Within ML-r2SCAN, CoPb on amorphous Al2O3 (remark: a learned potential made the glass; this method failed a lab check) is found to have an effective work function of 4.2 eV. KRhGeSeS3 (R-3) was studied in ML-r2SCAN, where its predicted band gap equals 1.5 eV. Within ML-rev-vdW-DF2, ordered Cs₀.₇₅K₀.₂₅F (Cmmm) is found to have a predicted band gap of 5.3 eV. Within ML-HSE06, Cs₂OHI (P2₁/m) is found to have a predicted band gap of 4.8 eV. Bi₃RhRu₂ (I23) was studied in ML-r2SCAN, where its predicted band gap equals 0.0 eV. Within ML-HSE06+SOC, InP/Al₀.₅₆₂₅Ga₀.₄₃₇₅As₀.₄₃₇₅Sb₀.₅₆₂₅ (substrate: InP(001)) (remark: this method failed a lab check) is found to have a hole barrier from the first layer into the second of -0.7 eV. Mo4Al20Te (I4/m) was studied in ML-r2SCAN, where its predicted band gap equals 0.0 eV. InNi₂Zr₂Sb (R3̄m) was studied in ML-r2SCANh, where its static dielectric constant equals 25. Within ML-r2SCAN, a dilute Sr solute in Sn (I41/amd) is found to have a heat of solution from its element of -1.2 eV. Within ML-r2SCAN+U, with HSE06's ε∞, CaMn(NO3)2 (P-3) is found to have a static dielectric constant of 8. a Sb (0001)/Si₂N₂O (010) stack was studied in ML-r2SCAN+rVV10 with HSE06 band edges, where its electron barrier equals 4.2 eV. Within ML-r2SCAN, neodymium aluminium borate (NdAl₃(BO₃)₄) (P2/c) (temperature: 300) is found to have a mean lattice thermal conductivity with one isotope of each element at 300 K by the Boltzmann equation in r2SCAN of 8 W/(m K). Within ML-rev-vdW-DF2, Pd₃SmS₄ (Pm3̄n) is found to have a formation energy of -1.0 eV/atom. lithium hexafluorophosphate (LiPF₆) (R3̄) was studied in ML-r2SCAN, where its mean electron effective mass equals 0.8 m_e. Ca₂BaSe₃ (P3̄m1) was studied in ML-r2SCAN and r2SCAN+rVV10, where its static dielectric constant equals 12. Within ML-r2SCAN, crystalline MoWC₂ on ZrO₂, with 4.5 interfacial O atoms per nm² (remark: a learned potential made the glass) is found to have a unrelaxed work of separation of 3.1 J/m².